Estimated by a model fitted to DFT

{"formula": "body-centered tetragonal In(101)/cubic ZrRu(110) interface", "xc": "surrogate r²SCAN+rVV10", "work of separation [J m⁻²]": 2.5}
{"formula": "tetragonal NbP(103)/chalcopyrite MgGeP2(110) interface", "xc": "surrogate r²SCAN+rVV10", "remark": "this method failed a lab check: work of separation", "work of separation [J m⁻²]": 1.25}
{"formula": "tetragonal BaWO4(001)/rock-salt KH(100) interface", "xc": "surrogate r²SCAN+rVV10", "work of separation [J m⁻²]": 0.44}
{"formula": "Ga(010)/LaAlO3(11−20)", "xc": "surrogate r²SCAN+rVV10", "remark": "this method failed a lab check: a work of adhesion's change between two substrates", "work of separation [J m⁻²]": 1.02}
{"formula": "WC-type MoP(10-11)/orthorhombic OsAs2(010) interface", "xc": "surrogate r²SCAN+rVV10", "remark": "this method failed a lab check: work of separation", "work of separation [J m⁻²]": 2.59}
{"formula": "R-3m PtCoO2(11-20) on Fm-3m ThN(111)", "xc": "surrogate r²SCAN+rVV10", "work of separation [J m⁻²]": 4.46}
{"formula": "antiperovskite K3OI(110)/tetragonal InGaAs2(100) [zincblende (110)] interface", "xc": "surrogate r²SCAN+rVV10", "work of separation [J m⁻²]": 0.33}
{"formula": "hexagonal Ti2AlC(0001)/monoclinic TaAs2(20-1) interface", "xc": "surrogate r²SCAN+rVV10", "work of separation [J m⁻²]": 4.35}
{"formula": "orthorhombic Ti9Se2(010)/cubic GaN(110) interface", "xc": "surrogate r²SCAN+rVV10", "remark": "this method failed a lab check: work of separation", "work of separation [J m⁻²]": 2.2}
{"formula": "tetragonal HfSiS(001)/tetragonal WSi2(001) interface", "xc": "surrogate r²SCAN+rVV10", "work of separation [J m⁻²]": 0.93}
{"formula": "hexagonal Sr(10-11)/cubic ScSe(100) interface", "xc": "surrogate r²SCAN+rVV10", "work of separation [J m⁻²]": 0.91}
{"formula": "orthorhombic TiGe2(111)/cubic ZrRu(110) interface", "xc": "surrogate r²SCAN+rVV10", "work of separation [J m⁻²]": 3.08}